Approximate values from a learned model for real and hypothetical materials.

When interstitial H in AlP (F-43m) is calculated with ML-r2SCAN with HSE06 band edges (remark: further charges may be stable), the ε(+/0) − Ev is 1.53 eV.
We ran ML-DFT-HSE06 on BaZn2F6 (R3) and found that its high-frequency dielectric constant is 2.24.
When crystalline V3NbN4 on amorphous SiO2 is calculated with ML-DFT-r2SCAN (remark: a learned potential made the glass), the unrelaxed work of adhesion is 0.71 J/m².
We ran ML-DFT-r2SCAN on Ba2YMn5Cu3RuO17 (R-3m) and found that its predicted band gap is 0.00 eV.